Estimated by a model fitted to DFT

## body-centered tetragonal In(110) on rhombohedral KPrO2(10-14)
estimated r2SCAN+rVV10 results
remark: this method failed a lab check: work of separation
ideal work of separation: 0.55 J/m2

## hexagonal Zr5Si3(10-10) on fcc Au(111)
estimated r2SCAN+rVV10 results
ideal work of separation: 3.76 J/m2

## tetragonal Hf2Ge(101) on rhombohedral RbPrSe2(10-14)
estimated r2SCAN+rVV10 results
remark: this method failed a lab check: work of separation
ideal work of separation: 1.1 J/m2

## Pm-3m KTaO3(110) on Pnma CaH2(011)
estimated r2SCAN+rVV10 results
ideal work of separation: 1 J/m2